ML estimates.

HfFeRuSn [F-43m] by ML-r²SCAN → static dielectric constant κ 51
MgHg2Te3 [Cmc21] by ML-r²SCAN → r2SCAN-calculated ε$_{inf}$ 9